Values estimated by a neural network for real and hypothetical materials (not calculations)

| Formula | Symmetry | Method | Birefringence Δn at 589 nm |
|---|---|---|---|
| CsAgTbBr5 | C2/c, No. 15 | ML-r2SCAN+rVV10 shifted to the HSE06 gap | 0.04 |